Properties predicted by machine learning for known or invented materials (not first-principles results)

intermetallic La4Ir7Pd6 in Im-3m; ML-DFT (r2SCAN); permittivity at 633 nm (ε1): -1.0